Surrogate-model predictions

Ta4N5(100) (I4/m)/TaN(100) (Fm-3m) was studied in estimated r²SCAN+rVV10, where its work of separation equals 2.81 J/m².
TaN(100) (Fm-3m)/TaSe3(10-1) (P21/m) was studied in estimated r²SCAN+rVV10, where its work of separation equals 0.97 J/m².
Within estimated r²SCAN+rVV10, Ag(001) on a Nb2C(01−11) (anti-CdI2 structure) substrate (remark: this method has passed no lab check, and failed one on pairs that react) is found to have a work of separation of 2.39 J/m².
Within estimated r²SCAN+rVV10, Cu2SnTe3(010) (Imm2)/BaAg2(112) (Imma) is found to have a work of separation of 1.44 J/m².
Within estimated r²SCAN+rVV10, HfH2(101) (I4/mmm)/TaS3(10-1) (P21/m) is found to have a work of separation of 1.35 J/m².
Sc5Ge3(10-10) (P63/mcm)/LaOF(100) (P4/nmm) was studied in estimated r²SCAN+rVV10 (remark: this method failed a lab check: work of separation), where its work of separation equals 1.57 J/m².
NaHoS2(10-14) (R-3m)/AlGaAs2(100) (P-4m2) [zincblende (110)] was studied in estimated r²SCAN+rVV10, where its work of separation equals 0.67 J/m².
TiB(001) (Pnma)/ZrO2(111) (Fm-3m) was studied in estimated r²SCAN+rVV10 (remark: this method failed a lab check: work of separation), where its work of separation equals 2.18 J/m².
I4/mmm NbGa3(001) on Fd-3m LaRh2(110) was studied in estimated r²SCAN+rVV10, where its work of separation equals 3.23 J/m².
ScPt(110) (Pm-3m)/Nd2O2S(0001) (P-3m1) was studied in estimated r²SCAN+rVV10 (remark: this method failed a lab check: work of separation), where its work of separation equals 1.46 J/m².
Within estimated r²SCAN+rVV10, Pt(100) (Fm-3m)/GaGeTe(0001) (R-3m) (remark: this method failed a lab check: work of separation) is found to have a work of separation of 1.44 J/m².
Within estimated r²SCAN+rVV10, F-43m InAs(110) on P63mc KSnAs(10-10) is found to have a work of separation of 0.61 J/m².
Fd-3m Si(100) on R-3m RbLuS2(10-11) was studied in estimated r²SCAN+rVV10, where its work of separation equals 0.98 J/m².
Bi(0001) (R-3m)/BeTe(111)B (F-43m) was studied in estimated r²SCAN+rVV10 (remark: this method failed a lab check: work of separation), where its work of separation equals 0.3 J/m².
Ba(110) on a Sn-terminated CaSnO3(010) (orthorhombic perovskite structure) substrate was studied in estimated r²SCAN+rVV10 (remark: this method failed a lab check: a work of adhesion's change between two substrates), where its work of separation equals 3.11 J/m².
Within estimated r²SCAN+rVV10, Mo(110) on an O-terminated PtCoO2(0001) (delafossite structure) substrate (remark: this method has passed no lab check, and failed one on pairs that react) is found to have a work of separation of 4.33 J/m².